Estimates from a network trained on simulations for materials that may not exist (not simulated directly).

Calculations on Si(100) covered by ScCu₂Ga with ML-r2SCAN yield an interfacial energy σ of 0.37 J/m^2.

With ML-r2SCAN, we obtain for 6H-SiC(0001) covered by La₃Sn₇ an interfacial energy σ of 1.53 J/m^2.